Machine-learning estimates, not calculations

Formula & Space group & Case & Theory & Remark & Result \\
\hline
rhombohedral lithium tantalate & - & Hf interstitial migration, q = +2 & ML-DFT-HSE06 & - & migration barrier 1.92 eV \\
orthorhombic hafnium dioxide & Pca2_1 & Li-Ti pair (Li_Hf–Ti_Hf) & ML-DFT-HSE06 & - & E_bind for Li_Hf′ + Ti_Hf× ⇌ (Li_Hf–Ti_Hf)′ (energy released on pairing) 0.47 eV \\
tetragonal strontium titanium oxide & I4/mcm & S-Cr pair (S_O–Cr_i) & ML-predicted DFT-HSE06 & shallow levels aren't counted & (3+/4+) thermodynamic transition level below the conduction band edge 1.93 eV \\
ZrO2 & P21/c & Au migration by the interstitial mechanism, monoclinic, charge +1 & ML-DFT-r2SCAN & - & migration barrier 2.45 eV \\
garnet Y3Al5O12 & - & S interstitial migration, q = -2 & ML-DFT-r2SCAN & - & migration barrier 1.19 eV \\
cubic zinc(II) sulfide & - & Ag-N pair (Ag_Zn–N_i) & ML-DFT-HSE06 & - & E_bind for Fermi level at the valence band maximum (energy released on pairing) 0.71 eV \\
hexagonal lanthanum(III) oxide & - & Ge-Fe pair (Ge_La–Fe_i) & ML-estimated DFT-HSE06 & - & E_bind for Ge_La′ + Fe_i• ⇌ (Ge_La–Fe_i)× (energy released on pairing) 1.12 eV \\
fluorite-type calcium fluoride & - & migration of the Sn_Ca–V_Ca pair, q = -2 & ML-estimated DFT-HSE06 & - & migration barrier 1.94 eV \\